Estimated by a model fitted to DFT

tetragonal Ca3BN3 (110) on a rhombohedral KBrO3 (11-20) substrate / estimated r2SCAN+rVV10 / work of separation: 0.84 J/m²
tetragonal CoSn2 (101) on a fcc Cu (111) substrate / estimated r2SCAN+rVV10 / work of separation: 2.17 J/m²
P4/mmm FePd(101) on Pm-3m HoHg(111) / estimated r2SCAN+rVV10 / work of separation: 3.11 J/m²
bcc W (100) on a monoclinic ScNbO4 (010) substrate / estimated r2SCAN+rVV10 (remark: this method failed a lab check: work of separation) / work of separation: 2.3 J/m²
C15 YPt2 (100) on a zinc-blende ZnTe (100) substrate / estimated r2SCAN+rVV10 (remark: this method failed a lab check: work of separation) / work of separation: 1.59 J/m²
bcc Mo (111) on a cubic LuRh2 (100) substrate / estimated r2SCAN+rVV10 / work of separation: 4.42 J/m²
orthorhombic ThS2 (001) on a rhombohedral SnSb2Te4 (0001) substrate / estimated r2SCAN+rVV10 / work of separation: 0.47 J/m²
BaF2 (111)–Li (110) interface / estimated r2SCAN+rVV10 (remark: this method failed a lab check: a work of adhesion's change between two substrates) / work of separation: 0.58 J/m²